Crystal  Space group  Case  Functional  Remark  Result
orthorhombic Ce2Ti3Al16Fe4Ag  Cmcm  -  ML-DFT (r2SCAN)  -  rigidity modulus 81 GPa
Ta2Nb2C3  R-3m  -  ML-DFT (r2SCAN)  -  intrinsic resistivity at 300 K 18 uOhm cm
In(101) on TiO2-ended SrTiO3(001) (cubic perovskite structure)  -  -  ML-r2SCAN+rVV10  this method failed a lab check  interface separation energy 0.7 J/m2
monoclinic La3SbO3  C2/m  La monovacancy (V_La), optimal growth conditions for forming the defect  ML-r2SCAN with HSE06 band edges  further charges may be stable  ΔHf (EF = E_VBM + Eg/2) 0.2 eV
monoclinic MgCd2Te3  Cc  -  ML-DFT (r2SCAN)  -  isotope-pure κph at T = 300 K, averaged over directions (BTE, r2SCAN) 4 W m-1 K-1
hexagonal Lu3(SeO3)4F  P63  T/K = 300  ML-DFT (r2SCAN)  -  isotope-pure lattice thermal conductivity (LTC) 1.2 W m-1 K-1
Hg0.5625Cd0.4375S0.75Se0.25/Ge0.4375Si0.5625 (substrate: InP(110))  -  -  ML-HSE06 with spin–orbit coupling  this method failed a lab check  VBO (Hg0.5625Cd0.4375S0.75Se0.25 − Si0.5625Ge0.4375) -0.9 eV
GdCo3NiPt  P-6m2  (20-21) surface  ML-DFT (r2SCAN)  -  work function 4.0 eV
V3Os4Si  P4/mbm  (110) surface  ML-DFT (r2SCAN)  -  surface energy σ 2.8 J/m2
TiSi on AlN(000-1)  -  -  ML-DFT (r2SCAN)  -  interfacial energy per unit area (γ_int) 2.3 J/m2
trigonal ZnInTe4Au(11-20) slab  P-3m1  -  ML-r2SCAN+rVV10  -  surface energy σ 0.4 J/m2
CsO  Fm-3m  -  ML-HSEsol  without LO-TO splitting  highest-frequency Γ mode without LO–TO splitting 643 cm^-1